Task: estimate the ML-r2SCAN with HSE06 band edges result for ErS on AlSb(001) (remark: this method failed a lab check; 4f levels left out).
Answer: electron Schottky barrier 1.19 eV